Task: estimate the ML-r2SCAN result for the gallium chromium oxide Ga2Cr3O12 in Pbcn, #60.
Answer: bulk modulus B_0 48.1 GPa

Task: estimate the ML-r²SCAN with hybrid band edges result for amorphous Hf0.8Ga0.2O1.63N0.18 on 4H-SiC (remark: a learned potential made the glass; this method failed a lab check).
Answer: electron injection barrier 0.58 eV

Task: estimate the ML-HSE06 result for a F atom occupying a Se lattice site in Sb1 Se3 Y1 in P2_1/m, #11 (remark: further charges may be stable).
Answer: ε(1+/0) − E_v 0.93 eV

Q: What does ML-HSE06 give for As1 Cu1 Li1 O4 in Pnma, #62?
A: The estimated energy band gap is 3.83 eV.

Task: estimate the ML-r2SCAN result for a neutral Na vacancy defect in sodium indium selenide NaIn5Se8 in F-43m, #216 (sodium chemical potential at its upper limit).
Answer: formation energy E_f 2.81 eV

Q: What does ML-r2SCAN give for a neutral Fe vacancy defect in Ba2 Fe3 O2 Sb2 in I4/mmm, #139 (iron chemical potential at its upper limit)?
A: The formation energy E_f is 0.09 eV.

Task: estimate the ML-r2SCAN result for Hf0.69Sr0.24Sc0.07O1.725 glass (remark: a learned potential made the glass).
Answer: zero-frequency dielectric constant 16.9

Task: estimate the ML-r2SCAN result for GaAsO3 in C2/c.
Answer: electronic contribution to the dielectric constant from r2SCAN 3.76